Q: What does ML-DFT-r2SCAN give for PtCaMo2Ba [P4/mmm, no. 123]?
A: The imaginary part of the dielectric function at 633 nm is 18.

Q: What does ML-DFT-r2SCAN give for PdScMg [P-62m, no. 189]?
A: The imaginary part of the dielectric function at 633 nm is 14.

Task: estimate the ML-DFT-r2SCAN result for NbN2Pt [P4/mmm, no. 123].
Answer: imaginary part of the dielectric function at 633 nm 13

Q: What does ML-DFT-r2SCAN give for ScSn4Se5 [I4/m, no. 87]?
A: The imaginary part of the dielectric function at 633 nm is 27.